Machine-learning estimates, not calculations

Formula, Functional, Remark, Work of separation [J/m2]
I4/mcm Ta2Si(211) on Pnma ThS2(100), ML-r²SCAN+rVV10, this method failed a lab check: work of separation, 1.8
Td-WTe2(001) grown on cubic hafnium oxide (111), ML-r²SCAN+rVV10, this method failed a lab check: work of separation, 0.4
B-terminated aluminium diboride-type hafnium diboride (0001) covered by rhenium(0001), ML-r²SCAN+rVV10, "this method has passed no lab check, and failed one on pairs that react", 5.6
cubic barium stannate (110) grown on cubic germanium(100), ML-r²SCAN+rVV10, -, 1.6
cubic zirconium nitride (100) grown on cubic silver bromide (100), ML-r²SCAN+rVV10, this method failed a lab check: work of separation, 1.2
rock salt-type strontium oxide (001) covered by lanthanum(111), ML-r²SCAN+rVV10, this method failed a lab check: a work of adhesion's change between two substrates, 1
P63/mmc TaS2(0001) on P63/mmc Tb(0001), ML-r²SCAN+rVV10, -, 3.1
tetragonal TiGa3(001) grown on tantalum nitride (10-11) [P-62m], ML-r²SCAN+rVV10, -, 3.3
Pm-3m ScRh3(111) on P63/mmc V2AlC(0001), ML-r²SCAN+rVV10, -, 5.7
Fm-3m YSe(100) on P21/c Co2Al9(001), ML-r²SCAN+rVV10, -, 1.8
monoclinic CuAl(001) grown on AuCu3-type TmIn3(100), ML-r²SCAN+rVV10, -, 2.4
orthorhombic niobium monoboride (010) grown on γ′-Cu3Al(001), ML-r²SCAN+rVV10, -, 3.8